1. hexagonal Cd(10-10) on top of cubic Ba2MgWO6(100), fit 2: ML-r²SCAN+rVV10 with HSE06 band edges (remark: this method failed a lab check) n-type SBH 0.70 eV
2. tungsten carbide-type MoC(10−11) with a Cu(001) overlayer: ML-r²SCAN+rVV10 (remark: this method failed a lab check) interfacial cleavage energy 3.28 J m-2
3. orthorhombic Ta3Mo2Cr [Cmmm]: ML-r²SCAN shear modulus of elasticity 78 GPa
4. Mg2Ni2Ga [C2/c], (110) surface: ML-GGA-PBEsol workfunction 3.53 eV
5. Pd2GeTe3 [P21/m]: ML-HSE predicted energy band gap 0.00 eV
6. strontium in nickel at 800 K: ML-r²SCAN ΔG_seg at grain boundaries -2.17 eV
7. CuAu(101) on BaO-ended BaSnO3(001) (cubic perovskite structure): ML-r²SCAN+rVV10 with HSE06 band edges n-type SBH 0.24 eV
8. Fd-3m Ge(111) on F-43m InP(111)B: ML-r²SCAN+rVV10 with HSE06 band edges hole barrier from Ge into InP 0.78 eV